formula & symmetry & system & functional & remark & result \\
\hline
interface between Mo(110) and corundum-structured In2O3(11−20) & - & - & ML-r²SCAN+rVV10 with HSE06 band edges & - & electron Schottky barrier -0.74 eV \\
CuCrO4 & Cmmm & - & ML-DFT-r2SCAN & - & bulk modulus 197 GPa \\
amorphous Se82Sc18 oxynitride with 40% N & - & - & an ML model of a learned potential & - & ρ_mass 3.83 g/cm3 \\
Sc2AlTi2N3 & P6_3/mmc & neutral aluminum vacancy, Al-rich & ML-DFT-r2SCAN & - & formation energy 2.81 eV \\
R-3m MgCN2(11-20) on P63mc AlN(10-10) & - & - & ML-r²SCAN+rVV10 with HSE06 band edges & - & barrier height for holes going from MgCN2 to AlN -0.16 eV \\
a-W-P-O (cation ratio W:P = 82:18) & - & - & ML-r²SCAN+rVV10 & a learned potential made the glass & E_form -2.20 eV atom⁻¹ \\
Ti3ZnSn2N3 & Pmmn & - & ML-DFT-HSE06 & - & predicted Eg 0.00 eV \\
amorphous Ag36Ge15Te49 & - & - & ML-r²SCAN+rVV10 & a learned potential made the glass & Young's modulus E 34.2 GPa \\